Estimates from a network trained on simulations for known or invented materials

ML-r2SCAN meta-GGA predicts that amorphous SiO2/HfO2 with an oxide layer of 75% Yb and 25% Eu (remark: a learned potential made the glass; this method failed a lab check; the HfO2 is largely crystalline) has a threshold voltage shift of -0.302 V.
ML-HSE06 hybrid DFT predicts that Ge24Si27Sb10Se39 glass (remark: a learned potential made the glass) has a predicted electronic band gap ignoring tail states of 1.77 eV.